Approximate values from a learned model for known or invented materials (not simulated directly):

At the ML-DFT-r2SCAN level, the LaPd6Sn4 (11-22) surface (P-6m2, hexagonal) shows a workfunction of 4.1 eV. According to ML-r²SCAN+U+rVV10, K2AmMn2F16 (P31m, trigonal) has a hole mass of 29 m_e.